BiY2Se3 [P-4m2], (111) surface plane by ML-r2SCAN+rVV10 -> work function Φ 4.0 eV